ML-r2SCAN predicts that AlY2LiO (space group #123) has an estimated energy band gap of 0.0 eV. ML-HSE06 gives an yttrium self-interstitial in Y4Ge3O12 (space group #2) (remark: further charges may be stable) a (+/0) donor level above the valence band of 4.7 eV. ML-RPBE predicts that a (310) slab of C4H3NO3 (space group #14) has an adsorption energy of atomic oxygen at the GGA-RPBE level of 2.4 eV. ML-r2SCAN gives Ir with H in solid solution (700 K) a free energy of solute segregation to grain boundaries of -0.6 eV. ML-r2SCAN predicts that Rh with S in solid solution (500 K) has a free energy of solute segregation to grain boundaries of -1.6 eV. ML-r²SCAN, averaged at 300 K, over all directions predicts that Li2CdGeS4 (space group Pmn21) has an avg. mh* of 1.4 mₑ. ML-r²SCAN+rVV10 with HSE06 band edges predicts that monolayer WS2 on As(01-12) (remark: this method failed a lab check) has a Schottky barrier height for electrons of 0.7 eV. ML-HSE06 gives CuRh2Te3 (space group #11) an estimated energy band gap of 0.0 eV. ML-r2SCAN predicts that a (211) slab of IrLiSiS4 (space group #74) (from the bulk band edges) has an ionization potential of 5.9 eV. ML-r²SCAN, from the Fermi surface gives ZrHfC2 (space group #166) a mean plasma energy ħω_p of 3.5 eV. ML-r2SCAN gives an amorphous SiO2/HfO2 gate stack with 3.6×10¹⁴ cations/cm² in its MoO_x dipole layer (remark: a learned potential made the glass; this method failed a lab check; the HfO2 is largely crystalline) a threshold voltage shift ΔVth of -0.25 V. ML-r2SCAN predicts that InSrF5 (space group #15) (evaluated at temperature T = 300 K) has a κ_lat without phonon-isotope scattering of 1.8 W/mK.